Properties predicted by machine learning for materials that may not exist (not simulated directly).

Crystal; Functional; Remark; Work of separation [J/m²]
NdAlO3(11-20) [R-3c]/Ga2Te5(121) [I4/m] interface; ML-r²SCAN+rVV10; this method failed a lab check; 0.70
NbSe2(0001) [P6_3/mmc]/BaTiSi3O9(0001) [P-6c2] interface; ML-r²SCAN+rVV10; this method failed a lab check; 0.34